Within ML-r²SCAN on a learned potential's paths, vacancy-mediated H self-diffusion in BaC6H (P-3m1) (path: the easiest) is found to have a migration barrier of 1.16 eV.
glassy Si–Al–O–N (26.9 at.% Si, 10.5 at.% Al, 48.8 at.% O and 13.8 at.% N) was studied in ML-DFT (r2SCAN) (remark: a learned potential made the glass), where its formation energy equals -2.47 eV/atom.
Bi2Te2S (Pnma) was studied in ML-r²SCAN+rVV10, where its hole mass equals 0.58 m_e.
Within ML-r²SCAN+rVV10, monolayer PdSe2 on 1T-TaSe2 is found to have a unrelaxed work of separation of 0.28 J/m².
Within ML-DFT (r2SCAN), Mn and Fe on each other's sites in Mn2FeSi (P-4n2) (charge: 0) is found to have an energy to exchange two nearby atoms of 0.06 eV.
Within ML-DFT (r2SCAN), MgGaON (Pca21) is found to have a shear modulus of 74 GPa.
Within ML-r²SCAN+rVV10, the rhombohedral Ga2O3(0001)/MgCu2-type ZrW2(111) interface, fit 2 (remark: this method failed a lab check) is found to have a work of separation of 3.77 J/m².
Within ML-r²SCAN+U, ZnPdScF7 (P21/c) is found to have a formation energy of -2.93 eV/atom.
Within ML-r²SCAN+rVV10, CaLaMgFeO6 (Pc) is found to have a predicted band gap of 1.43 eV.
Within ML-DFT (r2SCAN), a-SiO2/a-HfO2 (oxide layer: 75% U + 25% Nb) (remark: a learned potential made the glass; this method failed a lab check; the HfO2 is largely crystalline) is found to have a threshold shift of -0.248 V.
Within ML-DD-RSH-CAM, strontium dihydroxide (Sr(OH)2) (P21/c) is found to have a predicted band gap of 8.68 eV.
Within ML-r²SCAN+U+rVV10, Rb2YAg2BrCl6 (P-1) is found to have a formation energy of -1.83 eV/atom.
The (11-20) surface plane of SmRe4Si2 (R-3m) was studied in ML-DFT (r2SCAN), where its work function equals 4.22 eV.
the PbI2 monolayer/Re(0001) interface was studied in ML-r²SCAN+rVV10 with HSE06 band edges (remark: this method failed a lab check), where its electron barrier equals -0.09 eV.
Ba16Re6O37 (C2/m) was studied in ML-PBE0, where its static dielectric constant equals 28.2.
Substitutional Li on the Mg site in magnesium orthovanadate (Mg3V2O8) (R-3m) (in the growth that favours it most) was studied in ML-r²SCAN with HSE06 band edges (remark: further charges may be stable), where its formation energy with Fermi level in mid gap equals 0.79 eV.
Within ML-DFT (r2SCAN), the neutral Ba vacancy in Ba2Cr3Ta2O2 (I4/mmm) (Ba-rich) is found to have a formation energy of 2.47 eV.
The (010) surface plane of Bi4Nb2O11 (P-1) (from the bulk band edges) was studied in ML-hybrid DFT (HSE06), where its ionization potential equals 6.15 eV.
Substitutional vanadium on the Bi site in Bi25GaSe39 (P1) was studied in ML-r²SCAN with HSE06 band edges (remark: further charges may be stable), where its transition level above valence band (0/-1) equals 0.90 eV.
Ge5Se4O (Cm) was studied in ML-r²SCAN+rVV10, where its formation energy equals -0.34 eV/atom.
Within ML-HSE06+D3, Sc28Te9S2 (R-3m) is found to have a predicted band gap of 0.00 eV.
monolayer HfS2 on Ru(11-20) was studied in ML-r²SCAN+rVV10, where its unrelaxed work of separation equals 2.78 J/m².
Within ML-hybrid DFT (HSE06), Fr2Pd3Se4 (Fmmm) is found to have a predicted band gap of 1.83 eV.
Within ML-r²SCAN+rVV10 with HSE06 band edges, the face-centered cubic Al(100)/tetragonal SnO(001) interface, fit 2 (remark: this method failed a lab check) is found to have an electron barrier of -0.17 eV.
Within ML-DFT (r2SCAN), TlNi2O6 (R3) is found to have a formation energy of -0.60 eV/atom.
Within ML-r²SCAN+rVV10, glassy GeSiTeS (atomic ratio Ge:Si:Te:S = 21:42:28:9) (remark: a learned potential made the glass) is found to have a formation energy of 0.04 eV/atom.
Be2Ga2SiO7 (Cmc21) was studied in ML-DFT (r2SCAN), where its formation energy equals -2.55 eV/atom.
Within ML-DFT (r2SCAN), Hf3Pt2CuIn2Sb (Cm) is found to have a shear modulus of 68 GPa.
the hexagonal WN(0001)/monoclinic MgMoO4(110) interface was studied in ML-r²SCAN+rVV10 (remark: this method failed a lab check), where its work of separation equals 2.07 J/m².
Mg4Mn8In3Ga (I-4) was studied in ML-DFT (r2SCAN), where its bulk modulus equals 59 GPa.
LiAlC (Fddd) was studied in ML-DFT (r2SCAN), where its hole mass equals 0.86 m_e.
Within ML-DFT (r2SCAN), Cu as a dilute alloying solute in body-centered cubic columbium is found to have a heat of solution from its element of 0.46 eV.